A fitted model's guesses for materials that may not exist (not first-principles results)

ML-r²SCAN+rVV10 run on iridium(111) deposited on N-terminated Ti3AlN(001) (remark: this method failed a lab check) finished: work of separation = 4.45 J/m²
ML-r²SCAN+rVV10 run on copper(001) deposited on lanthanum oxyorthosilicate (100) (remark: this method failed a lab check) finished: work of separation = 1.01 J/m²
ML-r²SCAN+rVV10 run on Pd(001) on Si-ended Mo3Si(110) (A15 structure) (remark: this method failed a lab check) finished: work of separation = 4.29 J/m²
ML-r²SCAN+rVV10 run on Fe(110) on NaF(001) (rock salt structure) (remark: this method failed a lab check) finished: work of separation = 0.43 J/m²
ML-r²SCAN+rVV10 run on niobium(110) deposited on C49-type titanium disilicide (001) (remark: this method failed a lab check) finished: work of separation = 4.19 J/m²
ML-r²SCAN+rVV10 run on titanium aluminide (101) deposited on tantalum pentoxide (111) (remark: this method failed a lab check) finished: work of separation = 1.83 J/m²
ML-r²SCAN+rVV10 run on bismuth(0001) deposited on Ti-terminated titanium silicon carbide (0001) (remark: this method failed a lab check) finished: work of separation = 1.89 J/m²
ML-r²SCAN+rVV10 run on CuAu(101) deposited on potassium bromide (110) (remark: this method failed a lab check) finished: work of separation = 0.48 J/m²
ML-r²SCAN+rVV10 run on rhodium(001) deposited on dimolybdenum nitride (001) (remark: this method failed a lab check) finished: work of separation = 4.41 J/m²
ML-r²SCAN+rVV10 run on aluminum(001) deposited on C-terminated molybdenum monocarbide (0001) (remark: this method failed a lab check) finished: work of separation = 5.36 J/m²
ML-r²SCAN+rVV10 run on AgMg(110) deposited on platinum silicide (111) (remark: this method failed a lab check) finished: work of separation = 2.24 J/m²
ML-r²SCAN+rVV10 run on nickel monoaluminide (110) deposited on aluminum nitride (10−10) (remark: this method failed a lab check) finished: work of separation = 2.19 J/m²
ML-r²SCAN+rVV10 run on copper(111) deposited on polar orthorhombic hafnia-type zirconia(110) (remark: this method failed a lab check) finished: work of separation = 1.30 J/m²
ML-r²SCAN+rVV10 run on Os(0001) on MoB2(10−14) (rhombohedral MoB2 structure) (remark: this method failed a lab check) finished: work of separation = 4.35 J/m²
ML-r²SCAN+rVV10 run on Ti(0001) on Re-ended ReB2(0001) (rhenium diboride structure) (remark: this method failed a lab check) finished: work of separation = 5.70 J/m²
ML-r²SCAN+rVV10 run on TiAl(101) on In2O3(110) (bixbyite structure) (remark: this method failed a lab check) finished: work of separation = 2.84 J/m²
ML-r²SCAN+rVV10 run on silver(111) deposited on Sn-terminated calcium stannate (010) (remark: this method failed a lab check) finished: work of separation = 1.21 J/m²
ML-r²SCAN+rVV10 run on ruthenium(0001) deposited on zirconium disilicide (001) (remark: this method failed a lab check) finished: work of separation = 4.46 J/m²
ML-r²SCAN+rVV10 run on Ru(0001) on NbB(111) (CrB structure) (remark: this method failed a lab check) finished: work of separation = 5.12 J/m²
ML-r²SCAN+rVV10 run on titanium aluminide (101) deposited on α-cristobalite-type silica(101) (remark: this method failed a lab check) finished: work of separation = 0.28 J/m²
ML-r²SCAN+rVV10 run on niobium(110) deposited on zirconium disilicide (001) (remark: this method failed a lab check) finished: work of separation = 3.94 J/m²
ML-r²SCAN+rVV10 run on In(101) on Al2O3(100) (β-gallia structure) (remark: this method failed a lab check) finished: work of separation = 0.36 J/m²
ML-r²SCAN+rVV10 run on cadmium(0001) deposited on sodium tantalate (120) (remark: this method failed a lab check) finished: work of separation = 0.35 J/m²
ML-r²SCAN+rVV10 run on osmium(0001) deposited on Hf-terminated strontium hafnate (010) (remark: this method failed a lab check) finished: work of separation = 1.61 J/m²